Output of a DFT surrogate for known or invented materials (not simulated directly)

Within ML-r2SCAN meta-GGA, BaZn7In8Ag10 (space group Fmmm) is found to have an estimated E_gap of 0.00 eV.
HfAl5GaPt7 (space group P63/mmc) was studied in ML-r2SCAN meta-GGA, where its formation energy from the elements equals -1.04 eV per atom.